{"formula": "Sr2PdZnBi2", "sg": "P-6m2", "xc": "ML-r2SCAN meta-GGA", "shear modulus [GPa]": 24.8}
{"formula": "Y4Hf7TaN13", "sg": "I4/m, tetragonal", "xc": "ML-r2SCAN meta-GGA", "shear modulus [GPa]": 168}
{"formula": "IrAl15Bi8Ge8", "sg": "C2", "xc": "ML-r²SCAN+rVV10", "shear modulus [GPa]": 29.2}
{"formula": "Lu3Sc2Zn6Pd3Rh16", "sg": "C2/m, monoclinic", "xc": "ML-r2SCAN meta-GGA", "shear modulus [GPa]": 70}
{"formula": "ordered Mg0.25Zn0.75Te2", "sg": "P2/m, monoclinic", "xc": "ML-r2SCAN meta-GGA", "shear modulus [GPa]": 17.8}
{"formula": "Ag3Sn3Ge6Rh3Se20", "sg": "R-3m, rhombohedral", "xc": "ML-r2SCAN meta-GGA", "shear modulus [GPa]": 20.8}
{"formula": "AuInF6", "sg": "P1", "xc": "ML-r2SCAN meta-GGA", "shear modulus [GPa]": 16.3}
{"formula": "Ag6MoO6", "sg": "R-3, rhombohedral", "xc": "ML-r2SCAN meta-GGA", "shear modulus [GPa]": 11.9}